Properties predicted by machine learning for possibly hypothetical materials (not simulated directly).

ML-DFT-r2SCAN run on HfFeIr₄Zn₂ (P4/mmm, no. 123) finished: unscreened plasma frequency = 3.61 eV
ML-DFT-r2SCAN run on Sr2AgSn (P21/m) finished: unscreened plasma frequency = 2.16 eV
ML-DFT-r2SCAN run on Hf2Zr3N4 (P-3m1) finished: unscreened plasma frequency = 3.81 eV
ML-DFT-r2SCAN run on Cu₂TaGa (P4/mmm, no. 123) finished: unscreened plasma frequency = 5.82 eV
ML-DFT-r2SCAN run on Sc5Nb2 (C2/c) finished: unscreened plasma frequency = 1.79 eV
ML-DFT-r2SCAN run on CeGa4 (P-6) finished: unscreened plasma frequency = 2.62 eV
ML-DFT-r2SCAN run on La₃RuAu₂ (Cmmm, no. 65) finished: unscreened plasma frequency = 3.93 eV
ML-DFT-r2SCAN run on Pd4Ni5 (Immm) finished: unscreened plasma frequency = 5.83 eV
ML-DFT-r2SCAN run on Zr2Cu3Al (P63/mmc) finished: unscreened plasma frequency = 3.57 eV
ML-DFT-r2SCAN run on Fe₅Co₂Ni (P4/mmm, no. 123) finished: unscreened plasma frequency = 6.42 eV
ML-DFT-r2SCAN run on Fe₄Cu₆PdW₃ (I4/mmm, no. 139) finished: unscreened plasma frequency = 3.43 eV
ML-DFT-r2SCAN run on V₃Si₂SnRu₉ (P1̄, no. 2) finished: unscreened plasma frequency = 2.20 eV
ML-DFT-r2SCAN run on Y₂Ru₃Pd₂B₄ (Fmmm, no. 69) finished: unscreened plasma frequency = 2.92 eV
ML-DFT-r2SCAN run on VPt₅Fe₂ (P4/mmm, no. 123) finished: unscreened plasma frequency = 3.91 eV
ML-DFT-r2SCAN run on YRuIrGe2 (I-4m2) finished: unscreened plasma frequency = 4.69 eV
ML-DFT-r2SCAN run on Sr3Sc3In2Ga12Au2 (P3m1) finished: unscreened plasma frequency = 3.08 eV
ML-DFT-r2SCAN run on MgNi3In2 (P-3m1) finished: unscreened plasma frequency = 6.04 eV
ML-DFT-r2SCAN run on Y₃Ta₂Ge₄ (C2/m, no. 12) finished: unscreened plasma frequency = 2.31 eV
ML-DFT-r2SCAN run on CrPd₁₄Cu (P4/mmm, no. 123) finished: unscreened plasma frequency = 4.68 eV
ML-DFT-r2SCAN run on Ti3In8CoSn4 (Pbam) finished: unscreened plasma frequency = 2.73 eV
ML-r²SCAN+rVV10 run on Ba₂Au₄SnSb₃ (I4̄m2, no. 119) finished: unscreened plasma frequency = 3.45 eV
ML-DFT-r2SCAN run on Pr2Sc3Zn25Ru (P-4) finished: unscreened plasma frequency = 2.86 eV
ML-DFT-r2SCAN run on CaIr₃Ge₂ (P6/mmm, no. 191) finished: unscreened plasma frequency = 5.54 eV
ML-DFT-r2SCAN run on PmZn₂Al₂ (I4/mmm, no. 139) finished: unscreened plasma frequency = 5.05 eV
ML-DFT-r2SCAN run on YTh₂Nb₄Fe₂ (P1, no. 1) finished: unscreened plasma frequency = 2.38 eV
ML-DFT-r2SCAN run on Sr₃Ac₂As₆Ir₄Ru₃ (I4̄m2, no. 119) finished: unscreened plasma frequency = 2.60 eV
ML-r²SCAN+rVV10 run on Ta₄MoO₉S (R3m, no. 160) finished: unscreened plasma frequency = 1.45 eV
ML-r²SCAN, from the Fermi surface run on La₃Au₂Zn₄ (P6̄m2, no. 187) finished: average plasma frequency = 3.85 eV
ML-DFT-r2SCAN run on ZrNbPd₂ (Pmmm, no. 47) finished: unscreened plasma frequency = 5.62 eV
ML-DFT-r2SCAN run on ScMg₂Zn (I4/mmm, no. 139) finished: unscreened plasma frequency = 4.48 eV
ML-DFT-r2SCAN run on Nd₂PtGe₂ (I4₁/amd, no. 141) finished: unscreened plasma frequency = 2.29 eV
ML-DFT-r2SCAN run on Ca3Ag2Ir3 (Cmcm) finished: unscreened plasma frequency = 2.85 eV